Estimates from a network trained on simulations (not simulated directly):

Crystal  Symmetry  Method  Result
orthorhombic Si2CN4 (100) on a cubic CaO (100) substrate  -  ML-r²SCAN+rVV10 with HSE06 band edges  valence band lineup (film measured from the substrate) 0.6 eV
orthorhombic W2ReB6  Cmcm  ML-r2SCAN meta-GGA  formation enthalpy -0.4 eV/atom